{"compound": "Al2GeIrBr11", "space_group": "P-1", "method": "ML-r2SCAN+rVV10", "estimated bandgap energy [eV]": 2.31}
{"compound": "BaMgBeCdTe4", "space_group": "R3m", "method": "ML-r²SCAN", "estimated bandgap energy [eV]": 1.68}
{"compound": "CaBiOsRuO6", "space_group": "P-6m2, No. 187", "method": "ML-r²SCAN", "estimated bandgap energy [eV]": 0.00}
{"compound": "Cd2In3Fe3Hg2O13", "space_group": "I-43m, No. 217", "method": "ML-r²SCAN", "estimated bandgap energy [eV]": 0.76}
{"compound": "V3RuRh4", "space_group": "Amm2, No. 38", "method": "ML-r²SCAN", "estimated bandgap energy [eV]": 0.00}
{"compound": "Nb3WMn", "space_group": "C2/m, No. 12", "method": "ML-r2SCAN+rVV10", "estimated bandgap energy [eV]": 0.00}
{"compound": "Sc3Cu3Zn8", "space_group": "Immm, No. 71", "method": "ML-r²SCAN", "estimated bandgap energy [eV]": 0.00}
{"compound": "Ra4P2Se", "space_group": "Pnma, No. 62", "method": "ML-r2SCAN+rVV10", "estimated bandgap energy [eV]": 1.08}
{"compound": "Y5HfZn4", "space_group": "C2/m, No. 12", "method": "ML-r²SCAN", "estimated bandgap energy [eV]": 0.00}
{"compound": "Sc5HfAl4", "space_group": "P4/mmm", "method": "ML-r²SCAN", "estimated bandgap energy [eV]": 0.00}
{"compound": "CaTlTiTaSe4N2", "space_group": "P1, No. 1", "method": "ML-r²SCAN", "estimated bandgap energy [eV]": 0.46}
{"compound": "FeZn4Ga3", "space_group": "P4/mmm, No. 123", "method": "ML-r²SCAN", "estimated bandgap energy [eV]": 0.00}
{"compound": "Bi2Mg14Th2O21", "space_group": "C2/m, No. 12", "method": "ML-r²SCAN", "estimated bandgap energy [eV]": 2.42}
{"compound": "Ba2Au3Al", "space_group": "Pmm2, No. 25", "method": "ML-r²SCAN", "estimated bandgap energy [eV]": 0.00}
{"compound": "Li3SbS3 (lithium thioantimonate(III))", "space_group": "Pna21, No. 33", "method": "ML-r2SCANh", "estimated bandgap energy [eV]": 3.28}
{"compound": "Fe2CoSb2Mo52Rh", "space_group": "R-3m, No. 166", "method": "ML-r²SCAN", "estimated bandgap energy [eV]": 0.00}
{"compound": "TiCr2Si2Tc2B2", "space_group": "Fddd, No. 70", "method": "ML-r²SCAN", "estimated bandgap energy [eV]": 0.00}
{"compound": "BaAu4Ge4", "space_group": "I4/m, No. 87", "method": "ML-r²SCAN", "estimated bandgap energy [eV]": 0.00}
{"compound": "MgHf6In", "space_group": "P4/mmm, No. 123", "method": "ML-r²SCAN", "estimated bandgap energy [eV]": 0.00}
{"compound": "In5MgRh3Te", "space_group": "P1, No. 1", "method": "ML-r2SCAN+rVV10", "estimated bandgap energy [eV]": 0.00}
{"compound": "Ti2Ge4B3N3", "space_group": "Pmm2, No. 25", "method": "ML-r²SCAN", "estimated bandgap energy [eV]": 0.00}
{"compound": "Na3Tl4Tc4AgCl24", "space_group": "P-31c, No. 163", "method": "ML-rev-vdW-DF2", "estimated bandgap energy [eV]": 1.25}
{"compound": "Rh10As4P", "space_group": "R-3m", "method": "ML-r²SCAN", "estimated bandgap energy [eV]": 0.00}
{"compound": "TlHgMn2O6", "space_group": "C2/m, No. 12", "method": "ML-r2SCANh", "estimated bandgap energy [eV]": 2.00}